Learned estimates of DFT results for real and hypothetical materials:

crystal & theory & result \\
\hline
LiCl(100) (Fm$\bar{3}$m)/C(111) (Fd$\bar{3}$m) heterojunction, lattice match 4 & ML-r²SCAN+rVV10 with HSE06 band edges & valence-band offset (LiCl minus C) -1.41 eV \\
NaCl(100) (Fm$\bar{3}$m)/Sn(111) (Fd$\bar{3}$m) heterojunction & ML-r²SCAN+rVV10 with HSE06 band edges & valence-band offset (NaCl minus Sn) -3.72 eV \\
MgSb$_{2}$O$_{6}$(001) (P4$_{2}$/mnm)/BN(110) (F$\bar{4}$3m) heterojunction & ML-r²SCAN+rVV10 with HSE06 band edges & valence-band offset (MgSb$_{2}$O$_{6}$ minus BN) -1.20 eV \\
F-43m CdS(100) on R-3m LaCuO2(11-20), fit 2 & ML-r²SCAN+rVV10 with HSE06 band edges & valence-band offset (CdS minus LaCuO$_{2}$) 0.00 eV \\